tetragonal O5Se2Tb2Ti2 in I4/mmm, No. 139 (calculated at 300 K) was studied in ML-r2SCAN meta-GGA, where its phonon thermal conductivity of the isotopically pure crystal equals 5.7 W m⁻¹ K⁻¹.

Within ML-r2SCAN+rVV10, Al3Sc(111) on Y-terminated YB2(0001) (remark: this method failed a lab check) is found to have a work of separation W_sep of 2.44 J m-2.

rhombohedral CaF6Pd in R-3, No. 148 was studied in ML-r2SCAN meta-GGA, where its static k value equals 5.09.

trigonal Cs3SeTe2 in P321, No. 150 was studied in ML-r2SCAN+rVV10, where its compression modulus equals 12.8 GPa.

Ir at infinite dilution in hexagonal Zr (zirconium) in P63/mmc, No. 194 was studied in ML-r2SCAN meta-GGA, where its solution energy E_sol (elemental solute reference) equals -0.59 eV.

tetragonal CuMgY2 in P4/mmm, No. 123 was studied in ML-r2SCAN, quasi-harmonic to first order, where its α_V/3 at 300 K (r2SCAN) equals 13.4 ×10⁻⁶ K⁻¹.

rhombohedral N5Sc11Zr6 in R3m, No. 160 was studied in ML-r2SCAN meta-GGA, where its bulk resistivity at room temperature equals 116 uOhm cm.

Within ML-r2SCAN meta-GGA, the (01-12) rhombohedral Mg4PdPt2 surface in R-3m, No. 166 is found to have a work function of 3.71 eV.